Predictions of a model fitted to DFT for materials that may not exist (not simulated directly):

crystal & functional & remark & work of separation [J m⁻²] \\
\hline
cubic Ge(110) with a cubic PbS(110) overlayer & ML-r2SCAN+rVV10 & this method failed a lab check & 1.21 \\